A fitted model's guesses for known or invented materials (not simulated directly)

Q: What does ML-r2SCAN give for AgNi2Zn3 in No. 123?
A: The Debye temperature is 324 K.

Q: What does ML-r2SCAN give for CaInGaSn in Pmmm?
A: The transverse sound speed is 1.9 km/s.

Q: What does ML-r2SCAN+rVV10 give for Cl3I3Mg2Sr in No. 88?
A: The mean sound speed is 1.7 km/s.

Task: estimate the ML-HSE06 + spin-orbit coupling result for the junction between InAs and Al0.9375Ga0.0625As0.25Sb0.75 on InP(001).
Answer: estimated first layer's gap 0.33 eV